In place of calculations or measurements, all entries below give a machine-learned model's estimate of what the named method would yield. Some random noise has been added.

For the pair binding energy for polar orthorhombic HfO2 containing Se at a site normally held by O and the O interstitial as nearest neighbours (remark: all defects neutral), the ML-HSE06 value is 0.6 eV.
For a system consisting of ZnSe (F-43m) with substitutional Au on the Zn site sitting right next to C substituting for Se, the ML-HSE06 defect binding energy (pair and separate parts all uncharged, positive means bound) is 0.6 eV.
We consider an extra Mo atom between lattice sites and the Ru interstitial on neighbouring sites in monoclinic HfO2, for which the ML-HSE06 binding energy (drop in energy from two distant neutral defects to one neutral pair) is about 0.91 eV.
In this work, the pair binding energy for interstitial Zr taken up by the Ga monovacancy in InGaAs2 (remark: all defects neutral) at the ML-HSE06 level is 3.8 eV.
The ML-HSE06 prediction for the pair stabilization energy (energy saved by combining two neutral defects into a neutral complex) of the nearest-neighbour pair of interstitial Zr and Ge occupying one W site in bulk 2H-WS2 is 2.08 eV.
Within ML-HSE06, the neutral complex binding energy for an extra B atom between lattice sites and the Fe interstitial in adjacent positions in the bulk 2H-WSe2 lattice comes to 1.5 eV.
The ML-HSE06 number for the pair binding energy (energy of the isolated neutral defects minus that of the neutral pair) of the S interstitial as a nearest neighbour of an interstitial B atom in zinc-blende CdTe is 2.9 eV.
We report the ML-HSE06 defect binding energy (pair and separate parts all uncharged, positive means bound) for bulk hexagonal BN containing an interstitial Hf atom and the B monovacancy as nearest neighbours as about 10.70 eV.
For a system consisting of the nearest-neighbour pair of the Ta_Zn substitutional defect and a single Al atom replacing In in InGaZnO4 (P2/m), the ML-HSE06 defect-pair binding energy (all species neutral, positive for attraction) is 0.9 eV.
Question: For an extra Ni atom between lattice sites and the N_i defect on neighbouring sites in ZrSiO4 (I41/amd) (remark: all defects neutral), what is the defect-pair binding energy in ML-HSE06? Answer: 4.74 eV.
With ML-HSE06, the pair binding energy (neutral charge states, negative if unbound) for an extra H atom between lattice sites immediately neighbouring the Cr interstitial in zinc-blende GaAs is 1.52 eV.
The ML-HSE06 neutral binding energy (referenced to the two isolated neutral defects, positive if pairing is favoured) for a complex of Se substituting for S and the Pd_Mo substitutional defect at nearest-neighbour separation in monolayer MoS2 is 0.38 eV.
Entry for the first-neighbour pair formed by the Te-on-O substitution and the Bi-on-O substitution in HfO2 (Pca21): ML-HSE06 pair binding energy (energy of the isolated neutral defects minus that of the neutral pair) = about 2.22 eV.
Modelling an interstitial Ni atom and an interstitial Zr atom side by side in TiO2 (P42/mnm) with ML-HSE06, one finds that the association energy (energy released on pairing, with all species neutral) is -0.7 eV.
With exchange and correlation described by ML-HSE06, the pairwise binding energy for the first-neighbour pair formed by interstitial vanadium and an interstitial Ni atom in Sc2O3 (Ia-3) (remark: all defects neutral) is 0.7 eV.
